Cr6In6Ga4SbMo7 in P-31m
functional: ML-r²SCAN
bulk modulus: 112 GPa

InTi7Si8O28 in C2, No. 5
functional: ML-r²SCAN
bulk modulus: 151 GPa